pretty sure the ML-estimated formation enthalpy of CeB (Cmcm) is -0.49 eV per atom
entry: NiOs | ML-estimated C_44 | 175 gigapascals
CaAlGeH has an ML-estimated band gap that is 0.89 electron volts.
Parameter used for Ba₀.₄₂Ni₄Sn₄.₃₁Sb₇.₆₉ — ML-estimated bulk modulus: 74 GPa
Recall that the ML-estimated total thermal conductivity of B₂Se₂.₂₅S₀.₇₅ is 7.4 W m⁻¹ K⁻¹.
In BaGeS3, ML-estimated static relative permittivity is 9.2.
Parameter used for SrHgCl4 — ML-estimated ΔH_f: -1.76 eV/atom
yeah Tl2S3 has an ML-estimated enthalpy of formation of -0.13 eV per atom